Neural-network predictions:

With ML-r2SCAN0, we obtain for monoclinic sodium lithium vanadium oxide NaLi3V4O12 (C2, #5) a static permittivity of 7.7.

Calculations on Ti3(AsO4)2·8H2O (C2/m) with ML-r2SCAN+U+rVV10 and HSE06 yield a static permittivity of 8.8.

Calculations on AgAlTeS (I212121) with ML-r2SCAN and r2SCAN+rVV10 yield a static permittivity of 9.0.

Calculations on monoclinic zirconium pyroarsenate (ZrAs2O7) (C2/c, #15) with ML-r2SCAN+U and HSE06 yield a static permittivity of 10.2.

Calculations on tetragonal Br4 Na1 Te1 (P-42c, #112) with ML-r2SCAN and r2SCAN+rVV10 yield a static permittivity of 11.0.

With ML-r2SCAN and r2SCAN+rVV10, we obtain for SrN2·6H2O (P321) a static permittivity of 5.90.

Calculations on trigonal strontium arsenate (Sr3(AsO4)2) (P-3, #147) with ML-r²SCAN yield a static permittivity of 13.0.

With ML-r²SCAN, we obtain for orthorhombic strontium calcium aluminum oxide SrCaAl4O8 (Imm2, #44) a static permittivity of 10.8.